Rough figures, taken from calculations and perturbed at random

Task: estimate the approximate HSE06 result for V_{O}–Zn_{Al} in sapphire (alumina).
Answer: (-/0) CTL above the VBM 3.68 eV

Q: What does approximate HSE06 give for the point defect N_{O} in beta-gallium oxide?
A: The (-/0) CTL above the VBM is 2.07 eV.

Task: estimate the approximate HSE06 result for C_{i}–Mg_{C} in cubic diamond (carbon) (remark: Mg_C–C_i(+2) has rearranged away from the named sites; Mg_C–C_i(+1) has rearranged away from the named sites).
Answer: (+/2+) CTL above the VBM 2.33 eV

Q: What does approximate HSE06 give for C on Si's site next to interstitial Fe in diamond cubic Si (space group Fd-3m)?
A: The (0/+) CTL above the VBM is 1.03 eV.

Task: estimate the approximate HSE06 result for H_{i}–Ti_{Hf} in HZO (space group #7) (an ordered alloy).
Answer: (3-/2-) CTL above the VBM 5.54 eV

Q: What does approximate HSE06 give for V_{Ge}–N_{Ge} in germanium?
A: The (2-/-) CTL above the VBM is -0.06 eV.

Task: estimate the approximate HSE06 result for V_{B}–O_{N} in c-boron nitride.
Answer: (0/+) CTL above the VBM 0.57 eV

Task: estimate the approximate HSE06 result for Li on Ga's site next to Mn on Ga's site in wurtzite GaN (space group P63mc).
Answer: (0/+) CTL above the VBM 0.12 eV

Q: What does approximate HSE06 give for C_{O}–Al_{Si} in alpha-quartz silica (space group #154) (remark: Al_Si–C_O(-1) is lower with its parts further apart; Al_Si–C_O(-3) has rearranged away from the named sites; Al_Si–C_O(-3) may not be converged)?
A: The (3-/-) CTL above the VBM is 5.92 eV.

Task: estimate the approximate HSE06 result for the point defect C_{O} in monoclinic zirconia (remark: C_O(+6) may not be converged; the host may rearrange around C_O(+4)).
Answer: (4+/6+) CTL above the VBM 2.41 eV

Q: What does approximate HSE06 give for V_{N}–Li_{Al} in aluminum nitride?
A: The (2-/-) CTL above the VBM is 5.48 eV.

Task: estimate the approximate HSE06 result for Zr_{Hf}–Nb_{Hf} in monoclinic hafnium oxide.
Answer: (0/+) CTL above the VBM 4.04 eV